Estimated by a model fitted to DFT

wurtzite AlN, indium–tin defect pair (In<sub>Al</sub>–Sn<sub>Al</sub>)
functional: surrogate hybrid DFT (HSE06)
binding energy E<sub>b</sub> (In<sub>Al</sub>[0] + Sn<sub>Al</sub>[+1] → (In<sub>Al</sub>-Sn<sub>Al</sub>)[+1], isolated defects minus complex): -0.04 eV

zinc-blende ZnSe [F-43m], aluminum–vacancy defect pair (Al<sub>Zn</sub>–V<sub>Se</sub>)
functional: estimated hybrid DFT (HSE06)
remark: shallow levels aren't counted
(+1/+3) CTL above the VBM: 0.98 eV

rock-salt MgO, diffusion of the Sn<sub>Mg</sub>-V<sub>Mg</sub> complex, -2 charge state
functional: estimated DFT (r2SCAN)
migration barrier: 2.36 eV

c-BN, sodium–vacancy defect pair (Na<sub>B</sub>–V<sub>B</sub>)
functional: ML-hybrid DFT (HSE06)
binding energy E<sub>b</sub> (Na<sub>B</sub>[+1] + V<sub>B</sub>[0] → (Na<sub>B</sub>-V<sub>B</sub>)[+1], isolated defects minus complex): 3.55 eV

cubic In<sub>2</sub>O<sub>3</sub>, molybdenum–lithium defect pair (Mo<sub>In</sub>–Li<sub>i</sub>)
functional: ML-hybrid DFT (HSE06)
binding energy E<sub>b</sub> (neutral pair from neutral constituents, isolated defects minus complex): -0.32 eV

CuAu-I ordered InGaAs2 [P-4m2], F on As's site next to interstitial Mn, an ordered alloy
functional: ML-hybrid DFT (HSE06)
binding energy E<sub>b</sub> (F<sub>As</sub>[+2] + Mn<sub>i</sub>[0] → (F<sub>As</sub>-Mn<sub>i</sub>)[+2], isolated defects minus complex): 0.58 eV

wurtzite ZnO, nitrogen–tin defect pair (N<sub>O</sub>–Sn<sub>Zn</sub>)
functional: ML-estimated hybrid DFT (HSE06)
binding energy E<sub>b</sub> (neutral pair from neutral constituents, isolated defects minus complex): 2.73 eV

corundum Al<sub>2</sub>O<sub>3</sub>, tantalum diffusing interstitially, +3 charge state
functional: estimated DFT (r2SCAN)
migration barrier: 3.43 eV

cubic diamond (C), nitrogen–nitrogen defect pair (N<sub>C</sub>–N<sub>i</sub>)
functional: estimated hybrid DFT (HSE06)
binding energy E<sub>b</sub> (N<sub>C</sub>[+1] + N<sub>i</sub>[−1] → (N<sub>C</sub>-N<sub>i</sub>)[0], isolated defects minus complex): 4.12 eV

cubic Y2O3 [Ia-3], interstitial Cl next to interstitial Cl
functional: ML-estimated hybrid DFT (HSE06)
remark: shallow levels aren't counted
(+1/+2) CTL below the CBM: 3.84 eV

SiC [F-43m], Co migration by the vacancy mechanism, 3C, on C's site, paired with a vacancy of C, charge +1
functional: estimated DFT (r2SCAN)
migration barrier: 5.19 eV

wurtzite BeO, diffusion of the Re<sub>Be</sub>-V<sub>Be</sub> complex, +1 charge state
functional: ML-predicted DFT (r2SCAN)
migration barrier: 2.88 eV

HfSiO4 [I41/amd], S migration by the interstitial mechanism, zircon-type, charge 0
functional: ML-predicted hybrid DFT (HSE06)
migration barrier: 0.64 eV

diamond-cubic Ge, hafnium diffusing interstitially, +2 charge state
functional: ML-hybrid DFT (HSE06)
migration barrier: 1.59 eV

rutile TiO2 [P42/mnm], Nb on Ti's site next to S on O's site
functional: estimated hybrid DFT (HSE06)
binding energy E<sub>b</sub> (Nb<sub>Ti</sub>[+1] + S<sub>O</sub>[+2] → (Nb<sub>Ti</sub>-S<sub>O</sub>)[+3], isolated defects minus complex): -0.13 eV

monoclinic HfO2 [P21/c], interstitial Co next to interstitial Cu
functional: ML-hybrid DFT (HSE06)
binding energy E<sub>b</sub> (Co<sub>i</sub>[+2] + Cu<sub>i</sub>[+2] → (Co<sub>i</sub>-Cu<sub>i</sub>)[+4], isolated defects minus complex): -0.67 eV

tetragonal SnO, carbon diffusing interstitially, +2 charge state
functional: ML-estimated DFT (r2SCAN)
migration barrier: 1.09 eV

Si-I, carbon–chlorine defect pair (C<sub>Si</sub>–Cl<sub>Si</sub>)
functional: estimated hybrid DFT (HSE06)
binding energy E<sub>b</sub> (C<sub>Si</sub>[0] + Cl<sub>Si</sub>[0] + e⁻ → (C<sub>Si</sub>-Cl<sub>Si</sub>)[−1], isolated defects minus complex): 1.3 eV

rhombohedral LaAlO<sub>3</sub>, molybdenum–hydrogen defect pair (Mo<sub>Al</sub>–H<sub>i</sub>)
functional: surrogate hybrid DFT (HSE06)
binding energy E<sub>b</sub> (neutral pair from neutral constituents, isolated defects minus complex): 1.78 eV

cuprite (Cu<sub>2</sub>O), sodium–tungsten defect pair (Na<sub>Cu</sub>–W<sub>Cu</sub>)
functional: ML-predicted hybrid DFT (HSE06)
remark: shallow levels aren't counted
(−1/0) CTL above the VBM: 1.99 eV

2H-WS<sub>2</sub>, carbon–gallium defect pair (C<sub>S</sub>–Ga<sub>W</sub>)
functional: estimated hybrid DFT (HSE06)
binding energy E<sub>b</sub> (C<sub>S</sub>[−1] + Ga<sub>W</sub>[−1] → (C<sub>S</sub>-Ga<sub>W</sub>)[−2], isolated defects minus complex): 0.04 eV

3C-GaP, calcium–titanium defect pair (Ca<sub>Ga</sub>–Ti<sub>Ga</sub>)
functional: surrogate hybrid DFT (HSE06)
remark: shallow levels aren't counted
(−1/0) CTL above the VBM: 1.41 eV

wurtzite GaN [P63mc], C on Ga's site next to interstitial Li
functional: estimated hybrid DFT (HSE06)
remark: shallow levels aren't counted
(+1/+2) CTL above the VBM: 2.86 eV

ZrSiO4 [I41/amd], vacancy of Si next to a vacancy of Zr
functional: ML-estimated hybrid DFT (HSE06)
binding energy E<sub>b</sub> (V<sub>Si</sub>[0] + V<sub>Zr</sub>[−2] → (V<sub>Si</sub>-V<sub>Zr</sub>)[−2], isolated defects minus complex): 1.57 eV

β-Ga2O3 [C2/m], P on O's site next to Ta on Ga's site
functional: surrogate hybrid DFT (HSE06)
binding energy E<sub>b</sub> (Fermi level at the host's own trapped hole's level, isolated defects minus complex): -2.46 eV

β-Si3N4 [P63/m], B on Si's site next to Ta on Si's site
functional: surrogate hybrid DFT (HSE06)
binding energy E<sub>b</sub> (B<sub>Si</sub>[−1] + Ta<sub>Si</sub>[+1] → (B<sub>Si</sub>-Ta<sub>Si</sub>)[0], isolated defects minus complex): 0.9 eV

rutile GeO<sub>2</sub>, phosphorus diffusing interstitially, +1 charge state
functional: surrogate hybrid DFT (HSE06)
migration barrier: 1.51 eV

zinc-blende InP [F-43m], silicon–chlorine defect pair (Si<sub>P</sub>–Cl<sub>i</sub>)
functional: surrogate hybrid DFT (HSE06)
binding energy E<sub>b</sub> (neutral pair from neutral constituents, isolated defects minus complex): 1.73 eV

HfZrO4 [Pc], Zn on Hf's site next to a vacancy of O, an ordered alloy
functional: ML-estimated hybrid DFT (HSE06)
remark: shallow levels aren't counted
(0/+2) CTL above the VBM: 0.92 eV

zinc-blende ZnTe, ruthenium diffusing interstitially, +2 charge state
functional: surrogate hybrid DFT (HSE06)
migration barrier: 1.15 eV

ZrO2 [P42/nmc], Ca migration by the interstitial mechanism, tetragonal, charge +2
functional: surrogate DFT (r2SCAN)
migration barrier: 2.03 eV

Sc2O3 [Ia-3], Na migration by the vacancy mechanism, bixbyite, on Sc's site, paired with a vacancy of Sc, charge -5
functional: ML-DFT (r2SCAN)
migration barrier: 2.34 eV